Surrogate-model predictions

| Compound | Functional | Remark | Interfacial work of separation [J m⁻²] |
|---|---|---|---|
| ScNiBi(110) covered by Pt(110) | ML-predicted r2SCAN+rVV10 | this method failed a lab check: work of separation | 3.53 |